Estimates, from a fitted model

The tabulated ML-estimated melting point of K2TiO3 is 870 K.